Estimated by a model fitted to DFT

Compound	Symmetry	Case	Theory	Result
ZrO2	P21/c	Sc_int(+1), monoclinic	estimated r2SCAN	migration enthalpy 2.35 eV
AlN	-	substitutional Mo on the Al sublattice diffusing with a Al vacancy carrying total charge -2, wurtzite	estimated HSE06	migration enthalpy 3.02 eV
3C-SiC	-	N on Si moving with a neighbouring V_Si in the -2 charge state	ML-predicted HSE06	migration barrier 5.57 eV
HfO2	Pca21	mobile interstitial N, q = +3, polar orthorhombic	ML-estimated r2SCAN	migration barrier 1.08 eV
ZnSe	F-43m	Hf migration by the vacancy mechanism, zinc-blende, on Zn's site, paired with a vacancy of Zn, charge -2	ML-HSE06	migration enthalpy 1.73 eV